Machine-learning estimates, not calculations

- R-3m PtCoO2(01-12) on F-43m ZnTe(110): ML-predicted r2SCAN+rVV10 (remark: this method failed a lab check: work of separation) work of separation 1.03 J/m²
- interface between Ti(0001) and TaN-ended ε-Fe2N-type Ta2N(10−11): ML-predicted r2SCAN+rVV10 (remark: this method has passed no lab check, and failed one on pairs that react) work of separation 4.56 J/m²
- cubic Rb2O(111)/cubic ZnSe(111)B: ML-predicted r2SCAN+rVV10 work of separation 1.23 J/m²
- P63/mmc V2AlC(0001) on Pca21 ZrO2(100): ML-predicted r2SCAN+rVV10 (remark: this method failed a lab check: work of separation) work of separation 2.77 J/m²
- Pm-3n V3Sb(110) on F-43m BAs(110): ML-predicted r2SCAN+rVV10 (remark: this method failed a lab check: work of separation) work of separation 4.47 J/m²
- tetragonal Nb4O5(100)/orthorhombic YSi(001): ML-predicted r2SCAN+rVV10 work of separation 2.39 J/m²
- Cmce CoGe2(111) on Fm-3m Cu(111): ML-predicted r2SCAN+rVV10 work of separation 2.5 J/m²
- I-42m Cu2ZnGeS4(001) on P42/mnm SnO2(110): ML-predicted r2SCAN+rVV10 work of separation 0.63 J/m²
- Pm-3m NbRh3(111) on Fddd RuGa2(001): ML-predicted r2SCAN+rVV10 (remark: this method failed a lab check: work of separation) work of separation 4.65 J/m²
- tetragonal Ti2N(111)/zircon-type CaCrO4(101): ML-predicted r2SCAN+rVV10 (remark: this method failed a lab check: work of separation) work of separation 3.49 J/m²
- interface between Na(110) and ζ-Fe2N-type V2C(110): ML-predicted r2SCAN+rVV10 (remark: this method has passed no lab check, and failed one on pairs that react) work of separation 1.26 J/m²
- In(101) on HfGeO4(112) (scheelite structure): ML-predicted r2SCAN+rVV10 (remark: this method failed a lab check: a work of adhesion's change between two substrates) work of separation 1.22 J/m²